Surrogate-model predictions

| Compound | Functional | Remark | W<sub>sep</sub> [J/m2] |
|---|---|---|---|
| Ta<sub>4</sub>AlC<sub>3</sub>(0001) [P6<sub>3</sub>/mmc] on TiAl<sub>3</sub>(112) [I4/mmm] | surrogate r2SCAN+rVV10 | - | 4.12 |
| W(110) [Im-3m] on Na<sub>3</sub>OCl(110) [Pm-3m] | surrogate r2SCAN+rVV10 | this method failed a lab check: work of separation | 0.47 |
| BaAgSb(10-10) [P6<sub>3</sub>/mmc] on InSb(110) [F-43m] | surrogate r2SCAN+rVV10 | - | 0.76 |
| LaH<sub>2</sub>(110) [Fm-3m] on SiC<sub>2</sub>N<sub>4</sub>(110) [Pn-3m] | surrogate r2SCAN+rVV10 | this method failed a lab check: work of separation | 1.43 |
| Ag(100) [Fm-3m] on AgGaSe<sub>2</sub>(103) [I-42d] | surrogate r2SCAN+rVV10 | this method failed a lab check: work of separation | 1.07 |
| Ce(001) on top of Mo-ended CuAl2-structured Mo<sub>2</sub>B(001) | surrogate r2SCAN+rVV10 | this method has passed no lab check, and failed one on pairs that react | 3.7 |
| LiCl(100) [Fm-3m] on Ga<sub>2</sub>AsP(001) [P-4m2] [zincblende (100)] | surrogate r2SCAN+rVV10 | - | 0.31 |
| Co(10-11) [P6<sub>3</sub>/mmc] on CaCrO<sub>4</sub>(110) [I4<sub>1</sub>/amd] | surrogate r2SCAN+rVV10 | this method failed a lab check: work of separation | 1.43 |